# Neural-network predictions (not simulated directly)

compound, symmetry, functional, index of refraction along c at a wavelength of 589 nm
HgMnNaS2, "I-4m2, no. 119", ML-r²SCAN shifted to the HSE06 gap, 2.76